ML-r²SCAN+D3 gives amorphous Ga₆Ge₂₇S₁₆Se₅₁ (remark: a learned potential made the glass) a predicted gap without tail states of 1.73 eV.

ML-hybrid DFT (HSE06) predicts that ScAgP₂O₇(001) in P2₁/c, #14 (from the bulk band edges) has an ionization energy of 8.30 eV.

ML-DFT (r2SCAN) predicts that GaCrV₄(201̄) in C2/m, #12 has a work function of 3.98 eV.

ML-HSE06 with spin–orbit coupling predicts that the Al₀.₅Ga₀.₅As₀.₅P₀.₅/CdₓMg₁₋ₓS (x = 0.25) interface, strained to GaAs (110) (remark: this method failed a lab check) has an electron barrier from the first layer into the second of -0.21 eV.